Estimated by a model fitted to DFT

estimated r2SCAN+rVV10 gives hexagonal Cr₂AlC(0001) on a trigonal SrMg₂As₂(101̄1) substrate (remark: this method failed a lab check: work of separation) a work of separation of 1.8 J m-2.

estimated r2SCAN+rVV10 gives tetragonal V₈N(100) on a half-Heusler LiAlGe(110) substrate (remark: this method failed a lab check: work of separation) a work of separation of 3.4 J m-2.